Estimated by a model fitted to DFT

Crystal, Symmetry, Case, Functional, Result
α-quartz silica, -, Li–Y complex (Li_Si–Y_Si), ML-predicted HSE, Eb for neutral pair from neutral constituents (isolated defects minus complex) 3.28 eV
HfO2, Pca21, Li on Hf's site next to Lu on Hf's site, ML-predicted HSE, Eb for Li_Hf[0] + Lu_Hf[−] ⇌ (Li_Hf–Lu_Hf)[−] (isolated defects minus complex) 0.55 eV
4H-SiC, P63mc, Cu on Si's site next to O on C's site, estimated HSE, Eb for Cu_Si[2−] + O_C[+] ⇌ (Cu_Si–O_C)[−] (isolated defects minus complex) 3.88 eV
α-alumina, R-3c, C–Cu complex (C_Al–Cu_i), ML-HSE, Eb for C_Al[+] + Cu_i[3+] ⇌ (C_Al–Cu_i)[4+] (isolated defects minus complex) 0.3 eV
monoclinic ZrO2, P21/c, La on Zr's site next to a vacancy of Zr, estimated HSE, Eb for neutral pair from neutral constituents (isolated defects minus complex) 1.32 eV
beta-Ga2O3, C2/m, F on O's site next to interstitial Li, ML-estimated HSE, Eb for Fermi level at the host's own trapped hole's level (isolated defects minus complex) -0.39 eV
diamond-cubic germanium, -, Sb–Cl complex (Sb_Ge–Cl_i), ML-estimated HSE, "Eb for p-type limit, EF = Ev (isolated defects minus complex) -0.3 eV"